Machine-learning estimates, not calculations

ML-predicted r2SCAN+rVV10 predicts that Cmcm HfTe5(010) on P6/mmm NbAu2(11-20) has a work of separation (WoS) of 1.1 J/m².
ML-predicted r2SCAN+rVV10 gives the Ba2PbO4(112) [I4/mmm]/AgYTe2(100) [P-42_1m] interface a work of separation (WoS) of 1.5 J/m².
ML-predicted r2SCAN+rVV10 gives Fd-3m LaMg2(110) on Fm-3m Al(111) a work of separation (WoS) of 2 J/m².
ML-predicted r2SCAN+rVV10 gives the HfSi2(001) [Cmcm]/TaN(11-20) [P-62m] interface a work of separation (WoS) of 2.6 J/m².
ML-predicted r2SCAN+rVV10 predicts that the BaMg2P2(0001) [P-3m1]/MgTe(10-10) [P6_3mc] interface has a work of separation (WoS) of 0.9 J/m².
ML-predicted r2SCAN+rVV10 predicts that the Pt2Te3(0001) [R-3m]/GaP(111)A [F-43m] interface (remark: this method failed a lab check: work of separation) has a work of separation (WoS) of 0.5 J/m².
ML-predicted r2SCAN+rVV10 gives Zr(0001) bonded to MgWO4(010) (wolframite type) (remark: this method failed a lab check: a work of adhesion's change between two substrates) an interfacial cleavage energy of 2.3 J/m².
ML-predicted r2SCAN+rVV10 gives the HfGe2(010) [Cmcm]/ScRh3(110) [Pm-3m] interface a work of separation (WoS) of 4.6 J/m².
ML-predicted r2SCAN+rVV10 predicts that R-3m Bi(01-12) on P6222 TaGe2(10-10) has a work of separation (WoS) of 1.6 J/m².
ML-predicted r2SCAN+rVV10 gives P4/mmm Sr2Nb5O9(001) on I4/mcm Ta2B(001) a work of separation (WoS) of 3.2 J/m².
ML-predicted r2SCAN+rVV10 predicts that Sc(0001) bonded to PtCoO2(11−20) (delafossite type) (remark: this method has passed no lab check, and failed one on pairs that react) has an interfacial cleavage energy of 5.1 J/m².
ML-predicted r2SCAN+rVV10 gives the Ru2B3(10-10) [P6_3/mmc]/Ni(110) [Fm-3m] interface a work of separation (WoS) of 4.1 J/m².